Cu23VO24 (P-1); ML-r²SCAN+U; maximum on-site magnetic moment: 0.98 μ_B
Al4ZnAs4Te (I-4); ML-r²SCAN shifted to the HSE06 gap; coefficient of direct absorption for 589 nm light: 0.1 per μm